{"compound": "Mn2Sn2Pb2Se3O3", "space_group": "P-1", "method": "ML-r2SCAN+rVV10 shifted to the HSE06 gap", "energy at which direct absorption first reaches 10 per micrometre [eV]": 2.04}
{"compound": "CaTcO4Br", "space_group": "C2/m", "method": "ML-r2SCAN shifted to the HSE06 gap", "energy at which direct absorption first reaches 10 per micrometre [eV]": 3.15}
{"compound": "RbFeSF3", "space_group": "C2/m", "method": "ML-r2SCAN+U shifted to the HSE06 gap", "energy at which direct absorption first reaches 10 per micrometre [eV]": 3.82}
{"compound": "Ca2Cr2O2Se3", "space_group": "C2/m", "method": "ML-r2SCAN shifted to the HSE06 gap", "energy at which direct absorption first reaches 10 per micrometre [eV]": 2.22}
{"compound": "Ca4GeMo2N8", "space_group": "R-3m", "method": "ML-r2SCAN shifted to the HSE06 gap", "energy at which direct absorption first reaches 10 per micrometre [eV]": 3.55}
{"compound": "InRuF6", "space_group": "P-1", "method": "ML-r2SCAN+U shifted to the HSE06 gap", "energy at which direct absorption first reaches 10 per micrometre [eV]": 5.06}
{"compound": "Rb2CoH4", "space_group": "P1", "method": "ML-r2SCAN+U+rVV10 shifted to the HSE06 gap", "energy at which direct absorption first reaches 10 per micrometre [eV]": 3.37}
{"compound": "C10H11BiO3", "space_group": "P21/m", "method": "ML-r2SCAN+rVV10 shifted to the HSE06 gap", "energy at which direct absorption first reaches 10 per micrometre [eV]": 4.54}
{"compound": "Rb2TaCl6", "space_group": "P-4", "method": "ML-r2SCAN+U+rVV10 shifted to the HSE06 gap", "energy at which direct absorption first reaches 10 per micrometre [eV]": 2.74}
{"compound": "K5NaI6", "space_group": "C2/m", "method": "ML-r2SCAN+rVV10 shifted to the HSE06 gap", "energy at which direct absorption first reaches 10 per micrometre [eV]": 5.72}
{"compound": "RbPuScAg2Br9", "space_group": "Cm", "method": "ML-r2SCAN+rVV10 shifted to the HSE06 gap", "energy at which direct absorption first reaches 10 per micrometre [eV]": 4.63}
{"compound": "Sr2ScInS5", "space_group": "Cmc21", "method": "ML-r2SCAN+rVV10 shifted to the HSE06 gap", "energy at which direct absorption first reaches 10 per micrometre [eV]": 3.80}
{"compound": "KFrI2", "space_group": "R-3m", "method": "ML-r2SCAN+rVV10 shifted to the HSE06 gap", "energy at which direct absorption first reaches 10 per micrometre [eV]": 5.46}
{"compound": "Ag2MnBi2S6", "space_group": "C2/c", "method": "ML-r2SCAN+rVV10 shifted to the HSE06 gap", "energy at which direct absorption first reaches 10 per micrometre [eV]": 1.12}
{"compound": "Ni2SnSe2O2", "space_group": "P-31c", "method": "ML-r2SCAN shifted to the HSE06 gap", "energy at which direct absorption first reaches 10 per micrometre [eV]": 2.02}
{"compound": "Ga7P10", "space_group": "R32", "method": "ML-r2SCAN+rVV10 shifted to the HSE06 gap", "energy at which direct absorption first reaches 10 per micrometre [eV]": 2.83}
{"compound": "LuRhO3", "space_group": "Cmcm", "method": "ML-r2SCAN shifted to the HSE06 gap", "energy at which direct absorption first reaches 10 per micrometre [eV]": 3.63}
{"compound": "C21H14Te4", "space_group": "P-1", "method": "ML-r2SCAN+rVV10 shifted to the HSE06 gap", "energy at which direct absorption first reaches 10 per micrometre [eV]": 2.29}
{"compound": "Ca2Mn3PdF19", "space_group": "P63mc", "method": "ML-r2SCAN+U shifted to the HSE06 gap", "energy at which direct absorption first reaches 10 per micrometre [eV]": 4.10}
{"compound": "WBr2Cl2", "space_group": "Cmmm", "method": "ML-r2SCAN+U+rVV10 shifted to the HSE06 gap", "energy at which direct absorption first reaches 10 per micrometre [eV]": 2.24}
{"compound": "Tl2VSe2F", "space_group": "P21/m", "method": "ML-r2SCAN shifted to the HSE06 gap", "energy at which direct absorption first reaches 10 per micrometre [eV]": 1.53}
{"compound": "C5H6O7U", "space_group": "P21", "method": "ML-r2SCAN+rVV10 shifted to the HSE06 gap", "energy at which direct absorption first reaches 10 per micrometre [eV]": 5.17}
{"compound": "Si22Cl40As4", "space_group": "P-1", "method": "ML-r2SCAN+rVV10 shifted to the HSE06 gap", "energy at which direct absorption first reaches 10 per micrometre [eV]": 4.06}
{"compound": "InAsSe3", "space_group": "C2/m", "method": "ML-r2SCAN shifted to the HSE06 gap", "energy at which direct absorption first reaches 10 per micrometre [eV]": 1.99}
{"compound": "Ca2AlCdSb3", "space_group": "I-42m", "method": "ML-r2SCAN+rVV10 shifted to the HSE06 gap", "energy at which direct absorption first reaches 10 per micrometre [eV]": 1.96}
{"compound": "Zr2GeN4", "space_group": "P212121", "method": "ML-r2SCAN shifted to the HSE06 gap", "energy at which direct absorption first reaches 10 per micrometre [eV]": 3.55}
{"compound": "Rb3POS3", "space_group": "Cmc21", "method": "ML-r2SCAN shifted to the HSE06 gap", "energy at which direct absorption first reaches 10 per micrometre [eV]": 5.00}
{"compound": "BaPd2CdF8", "space_group": "Pm", "method": "ML-r2SCAN shifted to the HSE06 gap", "energy at which direct absorption first reaches 10 per micrometre [eV]": 4.09}
{"compound": "LiAgS", "space_group": "Ama2", "method": "ML-r2SCAN shifted to the HSE06 gap", "energy at which direct absorption first reaches 10 per micrometre [eV]": 3.61}
{"compound": "SrBiB5H20", "space_group": "P21/m", "method": "ML-r2SCAN shifted to the HSE06 gap", "energy at which direct absorption first reaches 10 per micrometre [eV]": 6.18}
{"compound": "C30H24Mo4N6Cd2O14", "space_group": "P-1", "method": "ML-r2SCAN+rVV10 shifted to the HSE06 gap", "energy at which direct absorption first reaches 10 per micrometre [eV]": 3.80}
{"compound": "Na2CuF4", "space_group": "C2/m", "method": "ML-r2SCAN shifted to the HSE06 gap", "energy at which direct absorption first reaches 10 per micrometre [eV]": 6.41}